# Properties predicted by machine learning for materials that may not exist (not first-principles results)

Compound & Symmetry & Functional & ħω_p [eV] \\
\hline
tetragonal SrLaAgZn & P4mm & ML-r²SCAN & 3.55 \\
orthorhombic ScY$_{3}$Pt$_{2}$ & Pmc2$_{1}$ & ML-r²SCAN & 2.07 \\
Sr2IrPdFe4 & P63mc & ML-r²SCAN & 2.64 \\
hexagonal EuCoP & P6$_{3}$/mmc & ML-r²SCAN & 3.14 \\
hexagonal La$_{3}$FePt$_{2}$Ga$_{3}$ & P$\bar{6}$2m & ML-r²SCAN & 2.40 \\
rhombohedral Sr$_{5}$La$_{10}$BPt$_{2}$ & R$\bar{3}$m & ML-r²SCAN & 1.65 \\
trigonal Sr$_{9}$La$_{2}$Mg$_{2}$Cu$_{4}$Sn$_{12}$C$_{6}$ & P$\bar{3}$m1 & ML-r²SCAN & 2.98 \\
tetragonal Al$_{4}$GaFe$_{12}$Re & I4/mmm & ML-r²SCAN & 3.44 \\
GeW6Se8 & Pmm2 & ML-r²SCAN & 1.14 \\
orthorhombic FeMn$_{3}$Zn$_{2}$ & Cmmm & ML-r²SCAN & 3.55 \\
SrCaAgAu & F-43m & ML-r²SCAN & 5.71 \\
tetragonal MnAg$_{3}$ & P4/mmm & ML-r²SCAN & 5.93 \\
Ni2SnGe & Pbcm & ML-r²SCAN & 5.83 \\
hexagonal CaGa$_{5}$ & P6/mmm & ML-r²SCAN & 7.26 \\
hexagonal BaTi$_{3}$S$_{3}$ & P6$_{3}$/m & ML-r²SCAN & 1.56 \\
Ba3Ag8Al3 & C2/m & ML-r²SCAN & 3.17 \\
tetragonal Cr$_{6}$B & P4$_{2}$/nmc & ML-r²SCAN & 1.63 \\
BaMgCo4Sn7 & Fmmm & ML-r²SCAN & 2.19 \\
monoclinic LaY$_{5}$O$_{6}$ & C2/m & ML-r²SCAN+rVV10 & 5.02 \\
Cu2Rh4IrPt2 & C2/m & ML-r²SCAN & 4.23 \\
hexagonal Zr$_{6}$NiSe$_{2}$ & P$\bar{6}$2m & ML-r²SCAN & 2.98 \\
HfCoNi2 & P4/mmm & ML-r²SCAN & 3.35 \\
monoclinic Sr$_{4}$AuZn & C2/c & ML-r²SCAN & 2.41 \\
orthorhombic CoRuIr & Cmcm & ML-r²SCAN & 4.53 \\